Estimates from a network trained on simulations (not first-principles results)

With ML-r²SCAN+rVV10, we obtain for Pmmn Cu3Al(100) on R-3m SnSb2Te4(0001) (remark: this method failed a lab check) a work of separation of 0.77 J/m^2.